TiS2–MoS2 monolayer interface
functional: ML-r2SCAN+rVV10
unrelaxed work of separation: 0.28 J/m²

Td-WTe2–HfS2 monolayer interface
functional: ML-r2SCAN+rVV10
unrelaxed work of separation: 0.25 J/m²

Ta(100)–MoS2 monolayer interface
functional: ML-r2SCAN+rVV10
unrelaxed work of separation: 3.34 J/m²

monolayer HfS2 on Zr(0001)
functional: ML-r2SCAN+rVV10
unrelaxed work of separation: 2.89 J/m²